amorphous Nb59Zr41 oxynitride with 71% N | ML-r2SCAN+rVV10 (remark: a learned potential made the glass) | Young's modulus: 147 GPa
amorphous Zr77Si17Ti6 oxide | ML-r2SCAN+rVV10 (remark: a learned potential made the glass) | Young's modulus: 124 GPa
HfTaFeP amorphous alloy (atomic ratio Hf:Ta:Fe:P = 49:13:10:28) | ML-r2SCAN (remark: a learned potential made the glass; the modulus is about 15% above a fully relaxed glass's) | Young's modulus: 147 GPa
a-Si–Zn–Al–O (22.6 at.% Si, 10.9 at.% Zn, 4.1 at.% Al and 62.3 at.% O) | ML-r2SCAN+rVV10 (remark: a learned potential made the glass) | Young's modulus: 69 GPa
a-Zn–Si–O–N (23.7 at.% Zn, 21 at.% Si, 34.3 at.% O and 21 at.% N) | ML-r2SCAN+rVV10 (remark: a learned potential made the glass) | Young's modulus: 116 GPa
amorphous Co55B32Zr13 | ML-r2SCAN (remark: a learned potential made the glass; the modulus is about 15% above a fully relaxed glass's) | Young's modulus: 194 GPa
amorphous B17Se83 | ML-r2SCAN+rVV10 (remark: a learned potential made the glass) | Young's modulus: 13.8 GPa
amorphous Sb27Ge9Te64 | ML-r2SCAN+rVV10 (remark: a learned potential made the glass) | Young's modulus: 21.1 GPa
a-Hf–Y–Si–O–N (29.1 at.% Hf, 4.1 at.% Y, 4.1 at.% Si, 43.3 at.% O and 19.4 at.% N) | ML-r2SCAN+rVV10 (remark: a learned potential made the glass) | Young's modulus: 149 GPa
a-Si–Al–O–N (35 at.% Si, 2.2 at.% Al, 41.4 at.% O and 21.3 at.% N) | ML-r2SCAN+rVV10 (remark: a learned potential made the glass) | Young's modulus: 129 GPa
a-Mg–Hf–O (27.1 at.% Mg, 15.3 at.% Hf and 57.6 at.% O) | ML-r2SCAN+rVV10 (remark: a learned potential made the glass) | Young's modulus: 137 GPa
a-InGeTeSe (atomic ratio In:Ge:Te:Se = 38:29:10:23) | ML-r2SCAN+rVV10 (remark: a learned potential made the glass) | Young's modulus: 42.7 GPa
a-Mg–Al–O–N (47.8 at.% Mg, 4.2 at.% Al, 36 at.% O and 12 at.% N) | ML-r2SCAN+rVV10 (remark: a learned potential made the glass) | Young's modulus: 122 GPa
a-Si–B–La–Sc–O (20.5 at.% Si, 7.9 at.% B, 5.7 at.% La, 1.8 at.% Sc and 64.1 at.% O) | ML-r2SCAN+rVV10 (remark: a learned potential made the glass) | Young's modulus: 59 GPa
amorphous Al51Pb30Te13Y6 oxynitride with 22% N | ML-r2SCAN+rVV10 (remark: a learned potential made the glass) | Young's modulus: 75 GPa
a-La–Si–B–O (16.8 at.% La, 13.8 at.% Si, 6.7 at.% B and 62.8 at.% O) | ML-r2SCAN+rVV10 (remark: a learned potential made the glass) | Young's modulus: 72 GPa
amorphous In19Al7Se74 | ML-r2SCAN+rVV10 (remark: a learned potential made the glass) | Young's modulus: 23.7 GPa
a-Si–Mg–Ge–O–N (28.6 at.% Si, 9.3 at.% Mg, 2.4 at.% Ge, 36.4 at.% O and 23.3 at.% N) | ML-r2SCAN+rVV10 (remark: a learned potential made the glass) | Young's modulus: 135 GPa
a-Nb–Ga–Ta–O (20.9 at.% Nb, 6.1 at.% Ga, 3.3 at.% Ta and 69.7 at.% O) | ML-r2SCAN+rVV10 (remark: a learned potential made the glass) | Young's modulus: 70 GPa
CoFeZr amorphous alloy (atomic ratio Co:Fe:Zr = 66:22:12) | ML-r2SCAN (remark: a learned potential made the glass; the modulus is about 15% above a fully relaxed glass's) | Young's modulus: 145 GPa
a-SiO (atomic ratio Si:O = 8:92, 3.193 g/cc) | ML-r2SCAN+rVV10 (remark: a learned potential made the glass) | Young's modulus: 300 GPa
amorphous Ti44Si22Ta21La13 oxide | ML-r2SCAN+rVV10 (remark: a learned potential made the glass) | Young's modulus: 92 GPa
amorphous Si52Ag29Li19 oxide | ML-r2SCAN+rVV10 (remark: a learned potential made the glass) | Young's modulus: 65 GPa
NiHfCa amorphous alloy (atomic ratio Ni:Hf:Ca = 80:14:6) | ML-r2SCAN (remark: a learned potential made the glass; the modulus is about 15% above a fully relaxed glass's) | Young's modulus: 107 GPa
amorphous Ge32Sb21Se43Te4 | ML-r2SCAN+rVV10 (remark: a learned potential made the glass) | Young's modulus: 26.7 GPa
amorphous As47Ge16S23Te14 | ML-r2SCAN+rVV10 (remark: a learned potential made the glass) | Young's modulus: 24.1 GPa
a-Al–Si–Sc–Hf–O–N (20.9 at.% Al, 11.9 at.% Si, 6.1 at.% Sc, 2 at.% Hf, 40.8 at.% O and 18.3 at.% N) | ML-r2SCAN+rVV10 (remark: a learned potential made the glass) | Young's modulus: 155 GPa
a-Ta–Sr–Ga–O (18.3 at.% Ta, 13.1 at.% Sr, 3.9 at.% Ga and 64.7 at.% O) | ML-r2SCAN+rVV10 (remark: a learned potential made the glass) | Young's modulus: 72 GPa
CoFeTiB amorphous alloy (atomic ratio Co:Fe:Ti:B = 57:23:11:9) | ML-r2SCAN (remark: a learned potential made the glass; the modulus is about 15% above a fully relaxed glass's) | Young's modulus: 157 GPa
a-Ti–Sc–O (28.5 at.% Ti, 5.8 at.% Sc and 65.7 at.% O) | ML-r2SCAN+rVV10 (remark: a learned potential made the glass) | Young's modulus: 127 GPa
amorphous Al77Hf14Lu9 oxide | ML-r2SCAN+rVV10 (remark: a learned potential made the glass) | Young's modulus: 150 GPa
a-SiPSe (atomic ratio Si:P:Se = 5:11:84) | ML-r2SCAN+rVV10 (remark: a learned potential made the glass) | Young's modulus: 12.6 GPa